Approximate values from a learned model for possibly hypothetical materials

crystal	method	free energy of grain boundary segregation [eV]
molybdenum containing dissolved strontium at 500 kelvin	ML-r²SCAN	-2.2